{"compound": "BaHf₀.₇₅Ti₀.₂₅O₃/AgTa₀.₇₅Sb₀.₂₅O₃, (001) orientation, at the in-plane lattice constant of PrScO₃", "method": "an ML model of a dielectric-dependent hybrid + SOC", "remark": "this method failed a lab check", "Ec(second layer) - Ec(first layer) [eV]": -0.59}
{"compound": "β-Al1.25In0.25Ga0.5O3/β-Al1.5In0.25Ga0.25O3 on β-AlGaO3(001)", "method": "an ML model of a dielectric-dependent hybrid + SOC", "remark": "this method failed a lab check", "Ec(second layer) - Ec(first layer) [eV]": 0.23}
{"compound": "AgTaO₃/Ba₀.₅Sr₀.₅TiO₃, (001) orientation, at the in-plane lattice constant of NaSbTe₃", "method": "an ML model of a dielectric-dependent hybrid + SOC", "remark": "this method failed a lab check", "Ec(second layer) - Ec(first layer) [eV]": -0.29}
{"compound": "PbHfO₃/PbZr₀.₇₅Sn₀.₂₅O₃, (001) orientation, at the in-plane lattice constant of PrScO₃", "method": "an ML model of a dielectric-dependent hybrid + SOC", "remark": "this method failed a lab check", "Ec(second layer) - Ec(first layer) [eV]": -0.24}
{"compound": "La0.5Y0.5ScO3/Ba0.5Pb0.5Hf0.25Ge0.75O3 on SrHf0.75Sn0.25O3(001)", "method": "an ML model of a dielectric-dependent hybrid + SOC", "remark": "this method failed a lab check", "Ec(second layer) - Ec(first layer) [eV]": -2.61}
{"compound": "PbHfO3/SrSnO3 on KTaO3(001)", "method": "an ML model of a dielectric-dependent hybrid + SOC", "remark": "this method failed a lab check", "Ec(second layer) - Ec(first layer) [eV]": 0.04}
{"compound": "β-AlIn0.25Ga0.75O3/β-AlGaO3 on β-Al0.25Ga1.75O3(010)", "method": "an ML model of a dielectric-dependent hybrid + SOC", "remark": "this method failed a lab check", "Ec(second layer) - Ec(first layer) [eV]": 0.49}
{"compound": "β-Al₀.₂₅In₀.₂₅Ga₁.₅O₃/β-(Al₀.₃₇₅Ga₀.₆₂₅)₂O₃, (−201) orientation, at the in-plane lattice constant of β-AlIn₀.₂₅Ga₀.₇₅O₃", "method": "an ML model of a dielectric-dependent hybrid + SOC", "remark": "this method failed a lab check", "Ec(second layer) - Ec(first layer) [eV]": 0.47}
{"compound": "β-Al₀.₇₅In₀.₂₅GaO₃/β-AlGaO₃, (−201) orientation, at the in-plane lattice constant of β-In₀.₂₅Ga₁.₇₅O₃", "method": "an ML model of a dielectric-dependent hybrid + SOC", "remark": "this method failed a lab check", "Ec(second layer) - Ec(first layer) [eV]": 0.25}
{"compound": "La0.5Bi0.5Al0.25Sc0.75O3/SrZrO3 on NaNbO3(001)", "method": "an ML model of a dielectric-dependent hybrid + SOC", "remark": "this method failed a lab check", "Ec(second layer) - Ec(first layer) [eV]": 0.94}
{"compound": "β-(Al₀.₇₅Ga₀.₂₅)₂O₃/β-AlGaO₃, (001) orientation, at the in-plane lattice constant of β-Al₀.₇₅In₀.₂₅GaO₃", "method": "an ML model of a dielectric-dependent hybrid + SOC", "remark": "this method failed a lab check", "Ec(second layer) - Ec(first layer) [eV]": -0.38}
{"compound": "K₀.₅Ag₀.₅NbO₃/AgNbO₃, (001) orientation, at the in-plane lattice constant of BaSn₀.₅Ti₀.₅O₃", "method": "an ML model of a dielectric-dependent hybrid + SOC", "remark": "this method failed a lab check", "Ec(second layer) - Ec(first layer) [eV]": -0.05}
{"compound": "PbTiO3/AgNb0.25Sb0.75O3 on LSAT(001)", "method": "an ML model of a dielectric-dependent hybrid + SOC", "remark": "this method failed a lab check", "Ec(second layer) - Ec(first layer) [eV]": -0.79}
{"compound": "Ba₀.₅Pb₀.₅Hf₀.₇₅Sn₀.₂₅O₃/YLuO₃, (001) orientation, at the in-plane lattice constant of YLuO₃", "method": "an ML model of a dielectric-dependent hybrid + SOC", "remark": "this method failed a lab check", "Ec(second layer) - Ec(first layer) [eV]": 2.48}
{"compound": "SrSn₀.₅Ti₀.₅O₃/LaGa₀.₅In₀.₅O₃, (001) orientation, at the in-plane lattice constant of SrSnO₃", "method": "an ML model of a dielectric-dependent hybrid + SOC", "remark": "this method failed a lab check", "Ec(second layer) - Ec(first layer) [eV]": 0.41}
{"compound": "Ba₀.₅Pb₀.₅Hf₀.₇₅Sn₀.₂₅O₃/Ca₀.₅Pb₀.₅Hf₀.₇₅Ti₀.₂₅O₃, (001) orientation, at the in-plane lattice constant of BiSc₀.₅In₀.₅O₃", "method": "an ML model of a dielectric-dependent hybrid + SOC", "remark": "this method failed a lab check", "Ec(second layer) - Ec(first layer) [eV]": -0.41}